Surrogate-model predictions

Q: What does ML-predicted hybrid DFT (HSE06) give for a vanadium interstitial defect paired with a titanium atom occupying a hafnium lattice site in baddeleyite-type HfO$_{2}$?
A: The complex binding energy for Ti$_{Hf}^{0}$ + vanadium$_{i}^{3+}$ ⇌ (Ti$_{Hf}$–vanadium$_{i}$)$^{3+}$ (positive if bound) is 0.49 eV.

Q: What does estimated HSE06 give for Al on Si's site next to interstitial vanadium (V, which isn't a vacancy) in 4H-SiC [P63mc]?
A: The E_b for neutral pair from neutral constituents (positive = bound) is 3 eV.

Task: estimate the estimated HSE06 result for the Be_i-Co_i pair in silicon.
Answer: binding energy of the complex formed via Be_i(0) + Co_i(0) → Be_i–Co_i(0) 0.59 eV

Q: What does ML-predicted HSE06 give for C on O's site next to Ga on Zn's site in wurtzite ZnO?
A: The binding energy (positive if they attract) (Fermi level at the valence band's top) is -1.76 eV.

Task: estimate the surrogate HSE06 result for Sr on Ga's site next to interstitial Fe in wurtzite GaN.
Answer: binding energy associated with Sr_Ga(-1) + Fe_i(0) → Sr_Ga–Fe_i(-1) 0.33 eV

Q: What does ML-predicted HSE06 give for Sb at a Ga site next to an extra, interstitial Cu atom in monoclinic Ga2O3?
A: The binding energy, neutral complex from neutral partners is 0.34 eV.

Task: estimate the estimated HSE06 result for a nearest-neighbor pair of a Sr_Ga substitution and Mn at an In site in InGaZnO4 [P2/m] (an ordered alloy).
Answer: defect-pair binding energy for Mn_In(+1) + Sr_Ga(-1) → Mn_In–Sr_Ga(0) 0.58 eV

Task: estimate the ML-predicted HSE06 result for the W_Hf-Fe_i complex in HfZrO4 [Pc] (an ordered alloy).
Answer: binding energy of the +4 complex -0.16 eV

Q: What does estimated HSE06 give for one Zn atom in place of a host Ge atom directly beside an extra Li atom between lattice sites in diamond-cubic Ge [Fd-3m]?
A: The binding energy of the -1 complex is 0.71 eV.